# Surrogate-model predictions for real and hypothetical materials (not calculations)

CaSO$_{4}$(010) (Cmcm)/HgCdTe$_{2}$(001) (P$\bar{4}$m2) [zincblende (100)] interface by ML-r2SCAN+rVV10 (remark: this method failed a lab check) -> ideal work of separation 0.2 J/m²
Pd(100)/1L-ZrS$_{2}$ by ML-r2SCAN+rVV10 with HSE06 band edges (remark: this method failed a lab check) -> n-type Schottky barrier 0.6 eV
HfY$_{5}$N$_{5}$ in C2/m, No. 12, (0 0 1) surface plane by ML-r2SCAN -> vacuum work function 3.0 eV
RbGeInTe3 in Imm2 by ML-r2SCAN+rVV10 -> predicted bandgap 0.7 eV
MgAl$_{2}$C$_{2}$(0001) (P$\bar{3}$m1)/SiO$_{2}$(10$\bar{1}$0) (P3$_{2}$21) stack by ML-r2SCAN+rVV10 with HSE06 band edges -> valence band offset ΔE$_{v}$ (positive if lower in the substrate) 4.0 eV
RaIn4Se7 in P31, Se on Ra's site, in the growth that favours it most by ML-r2SCAN with HSE06 band edges (remark: further charges may be stable) -> formation energy with the Fermi level at midgap 1.1 eV
RbSmSeO$_{3}$F$_{2}$ in P$\bar{1}$, No. 2, (0 1 0) surface plane, from the bulk band edges by ML-r2SCAN (remark: 4f levels left out) -> IP 6.2 eV
Zn$_{0.6}$Ti$_{0.4}$O$_{1.4}$/InP heterojunction by ML-r2SCAN with hybrid band edges (remark: a learned potential made the glass; this method failed a lab check) -> conduction band offset ΔE$_{c}$ (positive if lower in the semiconductor) 1.7 eV